These calculated values have been blurred a little, so none is exact

Within approximate HSE06, the Sc-Lu pair (Sc(Hf)–Lu(Hf)) in monoclinic HfO₂ is found to have a transition level above valence band (0/-2) of 0.9 eV.